{"compound": "Lu3AlO6", "space_group": "Cmc21", "system": "substitutional Cl on the O site (Cl_O)", "method": "ML-r2SCAN with HSE06 band edges", "remark": "further charges may be stable", "(1+/0) defect level above the top of the valence band [eV]": 5.15}
{"compound": "Ta6CoB2", "space_group": "P-62m", "method": "ML-DFT-r2SCAN", "Drude plasma energy ħΩ_p [eV]": 3.61}
{"compound": "Hf3GeO8", "space_group": "I-42m", "system": "substitutional Nb on the Hf site (Nb_Hf)", "method": "ML-DFT-HSE06", "remark": "further charges may be stable", "(1+/0) defect level above the top of the valence band [eV]": 3.67}
{"compound": "Cs6K3TlRu3I22", "space_group": "P-1", "method": "ML-DFT-HSE06", "high-frequency relative permittivity": 4.70}
{"compound": "Pb(110)–1L-MoSSe (Se side down) interface", "method": "ML-r2SCAN+rVV10 with HSE06 band edges", "remark": "this method failed a lab check", "ΦBn [eV]": 0.55}
{"compound": "YZr2C3", "space_group": "P-6", "system": "(11-21) surface", "method": "ML-DFT-r2SCAN", "E_vac − EF [eV]": 3.22}
{"compound": "Cs2SrCaI6", "space_group": "P21/c", "method": "ML-r2SCAN, quasi-harmonic to first order", "αV/3 at room temperature (r2SCAN) [ppm/K]": 24.9}
{"compound": "Ca5Nb3Ni15Sn", "space_group": "P-3m1", "system": "(0001) surface", "method": "ML-DFT-r2SCAN", "E_vac − EF [eV]": 2.89}